Surrogate-model predictions

With surrogate r²SCAN+rVV10, we obtain for P-6m2 MoP(10-10) on Pm-3m YMg(110) a work of separation of 3.42 J/m².
With surrogate r²SCAN+rVV10, we obtain for P21 HfZrO4(001) [ferroelectric hafnia (100)] on I4/mmm SrO2(001) a work of separation of 1.12 J/m².